Output of a DFT surrogate for possibly hypothetical materials:

Calculations on tetragonal Sr<sub>2</sub>Cu<sub>3</sub>Ni<sub>3</sub>As<sub>6</sub> (#123) with ML-r²SCAN yield an estimated bandgap energy of 0.00 eV.

Calculations on orthorhombic Y<sub>8</sub>Ge<sub>3</sub>PTe<sub>4</sub> (#16) with ML-r²SCAN+rVV10 yield an estimated bandgap energy of 0.00 eV.

Calculations on amorphous SiO2/HfO2 with an oxide layer of 50% Ag and 50% In, at 3.6×10¹⁴ cations/cm² with ML-r²SCAN (remark: a learned potential made the glass; this method failed a lab check; the HfO2 is largely crystalline) yield a ΔVt of -0.675 V.

Calculations on silicon-tellurium-selenium glass (7 at.% Si, 37 at.% Te and 56 at.% Se) with ML-r²SCAN+D3 (remark: a learned potential made the glass) yield an estimated bandgap without tail states of 1.23 eV.

Calculations on Si(111) with an YB<sub>12</sub> overlayer with ML-r²SCAN with HSE06 band edges (remark: this method failed a lab check) yield an n-type barrier height of 0.46 eV.

With ML-r²SCAN+rVV10, we obtain for tetragonal AlSnO<sub>2</sub> (#139) a modulus of elasticity in shear of 44.5 GPa.

Calculations on triclinic K<sub>2</sub>SnTe<sub>3</sub> (#2) (temperature: 300 K) with ML-r²SCAN+rVV10 yield a lattice thermal conductivity without isotope scattering of 0.43 W/(m·K).

Calculations on hexagonal HfLu<sub>2</sub>C<sub>2</sub>Sb<sub>2</sub> (#186) with ML-r²SCAN yield a modulus of elasticity in shear of 45.9 GPa.